These calculated values have been blurred a little, so none is exact

| compound | space group | case | functional | remark | result |
|---|---|---|---|---|---|
| beta-Ga2O3 | C2/m | Be_Ga–Li_Ga center | approximate HSE | the host may rearrange around Be_Ga–Li_Ga(+1) | binding energy for Be_Ga (q = 0) + Li_Ga (q = +1) -> (Be_Ga-Li_Ga) (q = +1) (isolated defects minus complex) 0.88 eV |
| beta-Si3N4 | P63/m | Hf_Si–P_Si center | approximate HSE | - | binding energy for Fermi energy at the valence band edge (isolated defects minus complex) 0.7 eV |
| quartz (SiO2) | P3221 | Hf_Si–O_i center | approximate HSE | - | binding energy for Hf_Si (q = 0) + O_i (q = -2) -> (Hf_Si-O_i) (q = -2) (isolated defects minus complex) 1.43 eV |
| bixbyite In2O3 | - | Ga_In–W_In center | approximate HSE | - | binding energy for Fermi level at the host's own trapped hole's level (isolated defects minus complex) 0.4 eV |
| m-HfO2 | - | Al_Hf–Ti_Hf center | approximate HSE | - | E(−1/0) - E_VBM 1.08 eV |
| diamond cubic Si | - | In_Si–Te_Si center | approximate HSE | - | E(0/+1) - E_VBM 1.27 eV |
| Cu2O | Pn-3m | Mg on Cu's site next to a vacancy of Cu | approximate HSE | - | binding energy for Mg_Cu (q = +1) + V_Cu (q = -1) -> (Mg_Cu-V_Cu) (q = 0) (isolated defects minus complex) 2.46 eV |
| wurtzite GaN | P63mc | Sc on Ga's site next to Sc on Ga's site | approximate HSE | - | binding energy for neutral defects (isolated defects minus complex) -0.31 eV |
| WS2 | P63/mmc | Mn migration by the interstitial mechanism, bulk 2H, charge 0, unpaired electrons: 3 | approximate r²SCAN | In r2SCAN, at the highest saddle, 1.0 electrons are in levels that lie above the host's conduction edge or under 0.15 eV below it, so they may be the host's, and the defect may not hold this charge there | 2D migration barrier in the (0 0 1) plane 0.53 eV |
| m-ZrO2 | - | F_O–V_O center | approximate HSE | - | E(+1/+2) - E_VBM 3.4 eV |
| zincblende ZnSe | - | Li_Zn–V_Zn center | approximate HSE | Li_Zn–v_Zn can rearrange into a lower defect | binding energy for Li_Zn (q = -1) + V_Zn (q = -1) -> (Li_Zn-V_Zn) (q = -2) (isolated defects minus complex) -0.2 eV |
| cubic Sc2O3 | - | Mg_Sc–N_O center | approximate HSE | - | binding energy for Mg_Sc (q = -1) + N_O (q = +2) -> (Mg_Sc-N_O) (q = +1) (isolated defects minus complex) 0.57 eV |
| Al2O3 | C2/m | N migration by the vacancy mechanism, θ-phase, on O's site, paired with a vacancy of O, charge +1 | approximate r²SCAN | - | energy barrier for migration along [0 1 0] 2.9 eV |
| 3C-SiC | F-43m | Al_Si–Al_Si center | approximate HSE | - | binding energy for Al_Si (q = -1) + Al_Si (q = -1) -> (Al_Si-Al_Si) (q = -2) (isolated defects minus complex) -0.4 eV |
| Y3Al5O12 | Ia-3d | La migration by the interstitial mechanism, garnet, charge +3 | approximate HSE | r2SCAN's barrier changed by -0.34 eV from the smaller supercell to the larger, so it may not be converged in the cell's size; In r2SCAN a form with the displaced host atom further from the guest, or the host further rearranged, lies up to 0.4 eV below the lowest compact form | Em (3D) 1.66 eV |
| zinc-blende InP | F-43m | P on In's site next to P on In's site | approximate HSE | - | binding energy for P_In (q = +1) + P_In (q = +1) -> (P_In-P_In) (q = +2) (isolated defects minus complex) 1.16 eV |
| 2H-AlN | - | Hf_Al–N_i center | approximate HSE | - | binding energy for Hf_Al (q = +1) + N_i (q = 0) -> (Hf_Al-N_i) (q = +1) (isolated defects minus complex) 0.86 eV |
| zincblende AlAs | - | diffusion of interstitial Sb, charge state -1 | approximate r²SCAN | In r2SCAN a form with the displaced host atom further from the guest, or the host further rearranged, lies up to 0.6 eV below the lowest compact form | Em (3D) 0.41 eV |
| cubic GaAs | - | Be_Ga–V_Ga center | approximate HSE | Be_Ga–v_Ga can rearrange into a lower defect; v_Ga can rearrange into a lower defect | binding energy for Be_Ga (q = -1) + V_Ga (q = -2) -> (Be_Ga-V_Ga) (q = -3) (isolated defects minus complex) -0.18 eV |
| wurtzite ZnO | - | Cl_O–Na_Zn center | approximate HSE | a level of Na_Zn may be missing | binding energy for Fermi energy at the valence band edge (isolated defects minus complex) 0.75 eV |
| bixbyite Y2O3 | - | Al_Y–F_O center | approximate HSE | - | E(0/+1) - E_VBM 5.53 eV |
| ordered Hf0.5Zr0.5O2 | Pc | V_Hf–H_i center, chemically ordered alloy | approximate HSE | v_Hf–H_i(-5) may not be converged; v_Hf can rearrange into a lower defect | binding energy for Fermi energy at the conduction band edge (isolated defects minus complex) 0.35 eV |
| HfSiO4 | I41/amd | Y on Hf's site next to interstitial H | approximate HSE | - | binding energy for Y_Hf (q = -1) + H_i (q = +1) -> (Y_Hf-H_i) (q = 0) (isolated defects minus complex) 0.57 eV |
| anatase TiO2 | I41/amd | vacancy of O next to a vacancy of Ti | approximate HSE | the host may rearrange around v_O–v_Ti(+1) | E(−2/+1) - E_VBM 2.07 eV |
| rocksalt TiC | - | Cr–vacancy pair moving on the Ti sublattice | approximate r²SCAN | The search reached its limit of time before it had tried every likely hop, so a lower path is likelier than usual; The C atoms round a vacancy of Ti can bond to each other in many ways, of which a search meets only some | Em (3D) 6.99 eV |
| sinoite (Si2N2O) | - | F_O–H_i center | approximate HSE | the host may rearrange around F_O–H_i(0) | binding energy for F_O (q = +1) + H_i (q = -1) -> (F_O-H_i) (q = 0) (isolated defects minus complex) 2.73 eV |
| α-quartz GeO2 | - | diffusion of interstitial Fe, charge state +2, unpaired electrons: 4 | approximate r²SCAN | - | energy barrier for migration along [0 0 1] 0.11 eV |
| diamond-cubic Ge | - | S_Ge–Si_Ge center | approximate HSE | - | binding energy for Fermi energy at mid-gap (isolated defects minus complex) -0.15 eV |
| 2H-MoS2 | - | O_S–W_Mo center | approximate HSE | - | binding energy for O_S (q = 0) + W_Mo (q = 0) -> (O_S-W_Mo) (q = 0) (isolated defects minus complex) 0.05 eV |
| rocksalt MgO | - | diffusion of interstitial H, charge state +1 | approximate r²SCAN | - | Em (3D) 0.27 eV |
| bcc W | - | Nb–vacancy pair moving on the W sublattice | approximate r²SCAN | - | Em (3D) 2.06 eV |
| cubic BAs | F-43m | As on B's site next to Si on B's site | approximate HSE | - | binding energy for As_B (q = 0) + Si_B (q = +1) + e⁻ -> (As_B-Si_B) (q = 0) (isolated defects minus complex) 0.41 eV |